Machine-learning estimates for known or invented materials (not simulated directly)

Calculations on Ba2Y4Hf6Sn2Pb (P2) with ML-r²SCAN yield a free-carrier plasma energy without interband screening of 2.1 eV.
With ML-r²SCAN, we obtain for TiAg15B6P5 (P6_3/m) a F_vib(100 K) of 37 meV atom⁻¹.
Calculations on Ni9PtPd2 (P4/mmm) with ML-r²SCAN yield a net magnetic moment μ of 0.69 μB per atom.
With ML-r²SCAN+rVV10 with HSE06 band edges, we obtain for a native molybdenum interstitial (Mo(i)) in ordered W0.5Mo0.5Se2 (Cmm2) (remark: further charges may be stable) a donor ionization energy (+1/0) of 0.4 eV.
With ML-HSEsol, we obtain for CuMoO3 (C2) a cell volume per atom of 12 A^3/atom.
With ML-r²SCAN, we obtain for LaSr2Ag4 (Pca2_1) a universal anisotropy of 0.3.
With ML-r²SCAN, we obtain for Co2Te4Ru3RhS8 (P2_1/c) an ε″ (interband, 5 eV) of 8.1.
Calculations on NiPt2O4 (I4_1/a) with ML-r²SCAN yield an Im(ε) at 633 nm of 4.
Calculations on CaRu5N3 (Cmcm) with ML-r²SCAN yield an Im(ε) at 633 nm of 28.
Calculations on Ba4GaMoPO6 (Ccce) (at 300 K) with ML-r²SCAN yield a Λ_median of heat-carrying phonons of 28 nm.
Calculations on PdPt7C16 (P1) with ML-r²SCAN yield a Young's modulus of elasticity of 252 GPa.
Calculations on BaPt5Si3 (Cmcm) with ML-r²SCAN yield a spectral position of the reflectivity minimum of 536 nm.
Calculations on AlP0.0625Sb0.9375/In0.125Al0.8125Ga0.0625As0.625Sb0.375, pseudomorphic on GaSb(001) with ML-HSE06 with spin–orbit coupling yield a predicted band gap of In0.125Al0.8125Ga0.0625As0.625Sb0.375 of 1.3 eV.
With ML-r²SCAN with spin–orbit coupling, we obtain for Cs2TeI4 (I4/mmm) a spin-splitting parameter α of the conduction band of 0.000 eV Å.
With ML-r²SCAN+rVV10 shifted to the HSE06 gap, we obtain for C22H24Cd2N10O12Zn2 (P-1) a RI at 589 nm of 1.8.
With ML-r²SCAN, we obtain for CeAgSi2 (Cmcm) a CIELAB lightness L* of 76.
Calculations on amorphous Zn63Ti37 oxide with ML-r²SCAN+rVV10 (remark: a learned potential made the glass) yield an average bond distance of 1.97 Å.
With ML-r²SCAN, we obtain for SnY2Zr6 (P6/mmm) a reflectance at a wavelength of 650 nm of 57 %.
With ML-r²SCAN+rVV10, we obtain for ordered Ba0.5Sr0.5AgP (Imm2) a Debye temperature θD from the average phonon frequency of 262 K.
With ML-r²SCAN, we obtain for Ni2IrZn (P4/mmm) an ε″ (interband, 1 eV) of 58.
Calculations on NaAlSi2S6 (C2/c) with ML-r²SCAN yield a Fröhlich coupling constant α for holes of 2.5.
Calculations on Y4Fe2Ni15Sb4 (P3m1) with ML-r²SCAN yield a minimum unscreened ħω_p over polarizations of 1.2 eV.
With ML-r²SCAN and r²SCAN+rVV10, we obtain for RbPb2Cl5 (I4/mcm) an ε0 − ε∞ of 23.
With ML-r²SCAN+rVV10, we obtain for Mn3Ru3P2Ta (P-6) a mass density of 10 g/cc.